## Al$_{6}$Ca$_{4}$MoO$_{12}$ in I-43m, at 300 kelvin
ML-r2SCAN meta-GGA results
percentage contribution of four-phonon processes to the scattering of heat-carrying phonons: 9

## CuMnBSe3 in Cm
ML-r2SCAN meta-GGA results
T$_{ord}$ (mean field): 274 K

## C2H12Br4HgN2O in P21/m
ML-r2SCAN+rVV10 shifted to the HSE06 gap results
direct absorption onset at α = 10 μm⁻¹: 4.2 eV

## Zr3Rh2Al3 in P-62m
ML-r2SCAN meta-GGA results
ρ$_{0λ}$ along the best axis: 10 ×10⁻¹⁶ Ω m²

## Ca4Al6O12S in I-43m, at 300 K
ML-r2SCAN meta-GGA results
C$_{V}$ per unit volume: 1.8 MJ/(m³ K)

## ordered AtTe$_{0.5}$S$_{0.5}$ in P2$_{1}$/m
ML-r2SCAN+rVV10 results
upper limit of the phonon spectrum: 330 cm⁻¹

## C$_{10}$Ce$_{4}$Hf$_{5}$TiW$_{2}$ in P4/nmm
ML-r2SCAN meta-GGA results
cohesive energy per atom: 7.3 eV/atom

## Cu2HgSnTe3S in Cm
ML-r2SCAN+rVV10 results
vibrational contribution to the free energy at 1000 K: -494 meV/atom